Properties predicted by machine learning for known or invented materials.

[ML-r2SCAN] CaSrPdO3 (C2/m): ion-clamped dielectric constant = 5.33
[ML-HSE06] monoclinic TbP₅O₁₄ (P2₁/c, #14) (remark: 4f levels left out): predicted electronic band gap = 7.63 eV
[ML-r²SCAN+rVV10] C10H22Br2AgN2O8S2 (P-1): hole effective mass = 10.8 mₑ
[ML-HSE06+SOC] Ga₀.₃₇₅In₀.₆₂₅As/In₀.₃₇₅Al₀.₆₂₅As₀.₉₃₇₅P₀.₀₆₂₅ interface grown on InP(001) (remark: this method failed a lab check): VBO (In₀.₆₂₅Ga₀.₃₇₅As − In₀.₃₇₅Al₀.₆₂₅As₀.₉₃₇₅P₀.₀₆₂₅) = 0.32 eV
[ML-r2SCAN] CaBa(CO3)2 (C2/c), (10-1) surface: ionization potential (IP) = 6.01 eV
[ML-r2SCAN] orthorhombic Ni₁₂Nb₂P₇ (Pmm2, #25): compression modulus = 215 GPa
[ML-PBEsol] orthorhombic Co₄GeSi (Pbam, #55): E_form = -0.30 eV per atom
[an ML model of a dielectric-dependent hybrid+SOC] PbGeO3/Sr0.5Pb0.5HfO3 on NdGaO3(001) (remark: this method failed a lab check): CBO (Sr₀.₅Pb₀.₅HfO₃ − PbGeO₃) = 3.03 eV